ScNi3S4 (Pm-3n), neutral Ni vacancy, Ni-rich
functional: ML-r2SCAN
E$_f$: 0.58 eV

SrZn$_2$WN$_4$ (Pbca, #61)
functional: ML-HSE06
estimated band gap: 3.49 eV

Al$_x$Ga$_{1-x}$N (x = 0.9375)/InSb on AlN(0001)
functional: ML-HSE06 with spin–orbit coupling
remark: this method failed a lab check
CBO (second layer relative to the first layer): -1.54 eV

PbRhF$_6$(1-10) (P-1, #2), from the bulk band edges
functional: ML-r2SCAN
E$_{vac}$ − E$_{VBM}$: 7.31 eV

BaCuCl3 (Cmcm)
functional: ML-r2SCAN+rVV10
hole mass: 6.5 mₑ

LiSm2OsO6 (P21/c), at 300 K
functional: ML-r2SCAN
isotopically pure κ$_{ph}$: 3.7 W/mK

CuMg$_2$Ta$_2$O$_8$ (C2/c, #15)
functional: ML-r2SCAN
static ε$_r$: 15.1

Al$_2$HfN$_3$(10-10) (P6$_3$mc, #186)
functional: ML-r2SCAN
E$_{surf}$: 1.75 J/m^2

MnPtO4 (P21/c)
functional: ML-HSE06
estimated band gap: 1.44 eV

LaSi$_2$–In$_2$AsP (110) interface
functional: ML-r2SCAN
interfacial energy: -0.25 J/m^2

Sr$_4$MgTe$_5$ (I4, #79)
functional: ML-r2SCAN
remark: without LO-TO splitting
top zone-centre optical mode: 168 cm⁻¹

Cd$_3$SeS$_2$ (Immm, #71)
functional: ML-r2SCAN+rVV10
shear modulus: 34.6 GPa

CdBi$_2$O$_6$ (P-31m, #162)
functional: ML-HSE06
high-frequency dielectric constant: 4.84

In$_{0.125}$Al$_{0.875}$As$_{0.125}$Sb$_{0.875}$/InAs on InAs(001)
functional: ML-HSE06 with spin–orbit coupling
remark: this method failed a lab check
VBO (first layer relative to the second layer): 0.24 eV

Nd (0001)/AlInN$_2$ (100) [wurtzite (11-20)] interface
functional: ML-r2SCAN+rVV10 with HSE06 band edges
remark: this method failed a lab check; 4f levels left out
E$_c$ − E$_F$ at the interface: 0.60 eV

LaPaSe$_4$ (R-3m, #166)
functional: ML-r2SCAN
average electron effective mass: 4.6 mₑ

Rh (001) bonded to Ta$_2$O$_5$ (110)
functional: ML-r2SCAN+rVV10 with HSE06 band edges
E$_c$ − E$_F$ at the interface: 2.04 eV

Sr (111) bonded to InTaO$_4$ (010)
functional: ML-r2SCAN+rVV10
remark: this method failed a lab check
work of separation W$_{sep}$: 2.07 J/m^2

BaCdOS (Cmcm, #63)
functional: ML-r2SCAN
incompressibility: 63 GPa

Fe on β-Ga2O3(100)
functional: ML-r2SCAN
interfacial energy: 3.57 J/m^2

Nb$_2$Co$_2$GaSb (I-42d, #122)
functional: ML-r2SCAN
electronic dielectric permittivity ε$_{el}$ (r2SCAN meta-GGA): 22.4

Ni$_3$Co$_7$(20-1) (C2/m, #12)
functional: ML-r2SCAN
E$_{ad}$ of H using r²SCAN: -0.60 eV

Ag3Al (Pmmn), (021) surface
functional: ML-r2SCAN+rVV10
E$_{surf}$: 1.23 J/m^2

BaS (P63mc), Ba on S's site
functional: ML-HSE06
remark: further charges may be stable
(0/−1) CTL above the VBM: 3.32 eV

Sr$_7$CaZr$_7$TiN$_{16}$ (R-3m, #166)
functional: ML-r2SCAN, without spin-orbit coupling, over all directions
average electron effective mass: 0.36 mₑ

WSSe monolayer (S side down)/Ru (10-11)
functional: ML-r2SCAN+rVV10 with HSE06 band edges
remark: this method failed a lab check
E$_c$ − E$_F$ at the interface: 0.74 eV

HfTi$_2$Ni$_4$Sb$_4$ (I-42m, #121), 300 K
functional: ML-r2SCAN
isotopically pure κ$_{ph}$: 9.3 W/mK

Li$_3$CuMg$_8$In$_4$S$_{16}$ (Cm, #8)
functional: ML-r2SCAN+rVV10
r2SCAN-BTE orientationally averaged lattice thermal conductivity at 300 K in the isotopically pure limit: 4.0 W/mK

Gd$_3$CuO$_2$Se$_3$ (Pnma, #62)
functional: ML-r2SCAN
average electron effective mass: 1.37 mₑ

SrCu10O6 (Aea2)
functional: ML-r2SCAN+U
incompressibility: 78 GPa

a-Nb$_2$O$_5$-ZrO$_2$ (molar ratio 75.4:24.6)
functional: ML-r2SCAN with HSE06's shift
remark: a learned potential made the glass; this method failed a lab check
estimated Tauc gap: 4.18 eV

Fr$_2$NaNpCl$_6$ (Fm-3m, #225)
functional: ML-r2SCAN+rVV10
hole mass: 23.6 mₑ